# Surrogate-model predictions for real and hypothetical materials (not simulated directly)

ordered Ga0.2Al0.8N (space group I-4), hydrogen in an interstitial position by an ML model of the study of a defect (r2SCAN, against HSE06's band edges, with one trapped carrier's self-interaction removed) (remark: further charges may be stable) => defect formation energy E_f (E_F at midgap, most favorable chemical potentials) 2.06 eV
Zn2SeS (space group I-42d), S vacancy, in the growth that favours it most by ML-r2SCAN with HSE06 band edges (remark: further charges may be stable) => E_form (E_F at midgap) 1.95 eV
β-Ca3Al2N4, substitutional terbium impurity at the calcium site, in the growth environment that most promotes this defect by ML-r2SCAN with HSE06 band edges (remark: further charges may be stable) => E_form (E_F at midgap) 0.32 eV
Mg2ZnSe2S (space group Cmc21), Pd on Zn's site, in the growth that favours it most by ML-r2SCAN with HSE06 band edges (remark: further charges may be stable) => E_form (E_F at midgap) 1.53 eV
Lu2WO6 (space group P2/c), substitutional gallium impurity at the oxygen site, in the growth environment that most promotes this defect by ML-r2SCAN with HSE06 band edges (remark: further charges may be stable) => E_form (E_F at midgap) 2.13 eV
LaCOB (space group Cm), hydrogen in an interstitial position, in the growth environment that most promotes this defect by ML-r2SCAN with HSE06 band edges (remark: further charges may be stable) => E_form (E_F at midgap) 1.29 eV
Cs8Na3LiY4F24 (space group P21), F vacancy, in the growth that favours it most by ML-r2SCAN with HSE06 band edges (remark: further charges may be stable) => E_form (E_F at midgap) -1.53 eV
CZGSe (space group I-42m), substitutional tin impurity at the copper site, in the growth environment that most promotes this defect by ML-r2SCAN with HSE06 band edges (remark: further charges may be stable) => E_form (E_F at midgap) 1.87 eV
Sb2SeS2 (space group P21/c), Se on S's site, in the growth that favours it most by ML-r2SCAN+rVV10 with HSE06 band edges (remark: further charges may be stable) => E_form (E_F at midgap) -0.04 eV
IrSbP (space group P2_1/c), substitutional oxygen impurity at the phosphorus site, in the growth environment that most promotes this defect by ML-r2SCAN with HSE06 band edges (remark: further charges may be stable) => E_form (E_F at midgap) 2.61 eV
Cs2Ta(O2)F5 (space group P1), fluorine interstitial, in the growth environment that most promotes this defect by ML-r2SCAN+rVV10 with HSE06 band edges (remark: further charges may be stable) => E_form (E_F at midgap) 0.09 eV
Cd7AlP16 (space group P1), phosphorus interstitial, in the growth environment that most promotes this defect by ML-r2SCAN+rVV10 with HSE06 band edges (remark: further charges may be stable) => E_form (E_F at midgap) 1.66 eV
Zn2MoO4(TeO3) (space group P21), Co on Zn's site, in the growth that favours it most by ML-r2SCAN with HSE06 band edges (remark: further charges may be stable) => E_form (E_F at midgap) 0.05 eV
C16H13NO3 (space group P-1), substitutional fluorine impurity at the oxygen site, in the growth environment that most promotes this defect by ML-r2SCAN with HSE06 band edges (remark: further charges may be stable) => E_form (E_F at midgap) 1.41 eV
Sr6ScAl(YO3)6 (space group R-3), substitutional lithium impurity at the strontium site, in the growth environment that most promotes this defect by ML-r2SCAN with HSE06 band edges (remark: further charges may be stable) => E_form (E_F at midgap) 0.19 eV
magnesium metagermanate (space group C2/c), substitutional chlorine impurity at the oxygen site, in the growth environment that most promotes this defect by ML-r2SCAN with HSE06 band edges (remark: further charges may be stable) => E_form (E_F at midgap) 1.46 eV